Surrogate-model predictions

With surrogate r2SCAN meta-GGA, we obtain for Re migration by the vacancy mechanism in HfO2 (space group Pca21) (polar orthorhombic, on Hf's site, paired with a vacancy of Hf, charge -1) a migration barrier of 2.98 eV.
Calculations on a Cl-for-O substitution neighboring a P-for-Zr substitution in baddeleyite (zirconia) with estimated HSE06 hybrid DFT yield a binding energy (positive if they attract) (Fermi level at mid-gap) of 1.06 eV.